# Output of a DFT surrogate

We ran ML-DFT-r2SCAN on Mn2Zr6N (C2/m) and found that its Poisson ratio is 0.275. We ran ML-DFT-r2SCAN on Ag2SrBS4 (I-42m) and found that its Poisson ratio is 0.326.